Approximate values: calculated results with some random noise added.

Checked the approximate dielectric-dependent hybrid+SOC conduction band offset ΔE_c (positive if lower in the first layer) for the junction between PbHfO₃ and CaₓPb₁₋ₓSnO₃ (x = 0.5), pseudomorphic on Ca₀.₅Pb₀.₅SnO₃(001) (remark: this method failed a lab check: barrier for electrons) and got about 0.31 eV.
Within approximate HSE06+SOC, the conduction band offset ΔE_c (positive if lower in the first layer) for CdSe0.5Te0.5/Cd0.625Mg0.375Se0.3125Te0.6875 on Zn0.4375Cd0.5625Te(001) comes to about 0.63 eV.
Method: approximate HSE06+SOC; property: conduction band offset ΔE_c (positive if lower in the first layer); structure: In0.375Ga0.625P/GaAs on GaAs(001); value: -0.2 eV.
With approximate HSE06+SOC, the conduction band offset ΔE_c (positive if lower in the first layer) for In0.5Ga0.5As0.875P0.125/In0.875Al0.125As0.1875P0.8125 on InP(001) is 0.4 eV.
The approximate HSE06+SOC number for the conduction band offset ΔE_c (positive if lower in the first layer) of the junction between InₓAl₁₋ₓSb (x = 0.875) and Cd₀.₆₂₅Mg₀.₃₇₅Se₀.₁₂₅Te₀.₈₇₅, pseudomorphic on InSb(110) (remark: this method failed a lab check: barrier for electrons) is about 0.49 eV.
For reference, the approximate HSE06+SOC conduction band offset ΔE_c (positive if lower in the first layer) for the junction between InAs and InP, pseudomorphic on GaAs₀.₃₁₂₅Sb₀.₆₈₇₅(001) is 0.3 eV.
In the approximate HSE06+SOC description of the junction between GaAs and GaAs₁₋ₓPₓ (x = 0.8125), pseudomorphic on GaAs(001), the conduction band offset ΔE_c (positive if lower in the first layer) is about -0.02 eV.
